Estimated by a model fitted to DFT

cubic MgPd(110) deposited on chalcopyrite AgAlTe₂(101)
functional: ML-predicted r²SCAN+rVV10
remark: this method failed a lab check: work of separation
separation work: 1.21 J/m^2

cubic Si(100) deposited on rhombohedral KLaO₂(101̄4)
functional: ML-predicted r²SCAN+rVV10
separation work: 1.64 J/m^2

hexagonal Hf₂S(0001) deposited on B1 LiF(100)
functional: ML-predicted r²SCAN+rVV10
remark: this method failed a lab check: work of separation
separation work: 0.58 J/m^2

tetragonal Nb₃Si(110) deposited on cubic ScB₁₂(110)
functional: ML-predicted r²SCAN+rVV10
separation work: 5.57 J/m^2